Rough figures, taken from calculations and perturbed at random.

Based on approximate DFT (r2SCAN), the Gibbs free energy of grain boundary segregation for the K impurity in Cu at T = 500 K is estimated at about -1.73 eV.
If approximate DFT (r2SCAN) is used for the Sn impurity in Mo at T = 900 K, the resulting Gibbs free energy of grain boundary segregation is about -1.05 eV.
Approximate DFT (r2SCAN) | Ir in Al at 850 K | Gibbs free energy of grain boundary segregation | about -0.10 eV
Next is the C impurity in Ni at T = 650 K, where approximate DFT (r2SCAN) puts the Gibbs free energy of grain boundary segregation at about -0.6 eV.
Modelling Te in Mo at 500 K with approximate DFT (r2SCAN), one finds that the Gibbs free energy of grain boundary segregation is about -1.40 eV.
Checked the approximate DFT (r2SCAN) Gibbs free energy of grain boundary segregation for the W impurity in Ta at T = 500 K and got -0.11 eV.
Checked the approximate DFT (r2SCAN) Gibbs free energy of grain boundary segregation for the Cu impurity in Al at T = 600 K and got -0.42 eV.
Evaluating the Gibbs free energy of grain boundary segregation for Sn in Rh at 400 K with approximate DFT (r2SCAN) gives -0.7 eV.
For the Gibbs free energy of grain boundary segregation for N in Ag at 400 K, the approximate DFT (r2SCAN) value is -0.33 eV.
Question: For the Y impurity in Rh at T = 850 K, what is the Gibbs free energy of grain boundary segregation in approximate DFT (r2SCAN)? Answer: -1.20 eV.
The table lists the approximate DFT (r2SCAN) Gibbs free energy of grain boundary segregation for the vanadium impurity in Ir at T = 850 K as about -0.2 eV.
For the Bi impurity in Rh at T = 450 K, approximate DFT (r2SCAN) gives the Gibbs free energy of grain boundary segregation as -1.02 eV.
The table lists the approximate DFT (r2SCAN) Gibbs free energy of grain boundary segregation for the Os impurity in Rh at T = 550 K as about -0.05 eV.
System: Br in W at 900 K; functional: approximate DFT (r2SCAN); Gibbs free energy of grain boundary segregation: about -1.87 eV.
For the Y impurity in Ru at T = 700 K, approximate DFT (r2SCAN) gives the Gibbs free energy of grain boundary segregation as about -0.7 eV.
